Estimated by a model fitted to DFT

LiTaO3 (space group R3c), Si migration by the interstitial mechanism, rhombohedral, charge -2 by ML-r2SCAN => migration barrier 1.04 eV
4H-SiC, Mn interstitial migration, doubly positive by surrogate r2SCAN => migration barrier 2.78 eV
monoclinic ZrO<sub>2</sub>, Ti interstitial migration, triply positive by surrogate r2SCAN => migration barrier 2.46 eV
garnet Y<sub>3</sub>Al<sub>5</sub>O<sub>12</sub>, Ge interstitial migration, doubly positive by estimated r2SCAN => migration barrier 0.96 eV
corundum Al<sub>2</sub>O<sub>3</sub>, vacancy-assisted diffusion of substitutional Sr on Al sites, net charge -4 by ML-estimated HSE06 => migration barrier 2.82 eV
hexagonal BN, Cr interstitial migration, doubly positive by ML-estimated HSE06 => migration barrier 0.45 eV
zircon-type HfSiO<sub>4</sub>, vacancy-assisted diffusion of substitutional P on O sites, triply positive by surrogate r2SCAN => migration barrier 2.55 eV
rutile TiO<sub>2</sub>, vacancy-assisted diffusion of substitutional Ca on Ti sites, net charge -6 by estimated HSE06 => migration barrier 1.86 eV